Surrogate-model predictions

The V_S defect and the Ca_Mo substitutional defect side by side in 2H-MoS2 (P63/mmc) was studied in estimated HSE06, where its binding energy of the neutral pair equals 1.46 eV. Within surrogate HSE06, the 1NN complex of one P atom in place of a host Al atom with an extra C atom between lattice sites in wurtzite AlN (P63mc) is found to have a binding energy for P_Al(+2) + C_i(+2) → P_Al–C_i(+4) of -1.68 eV.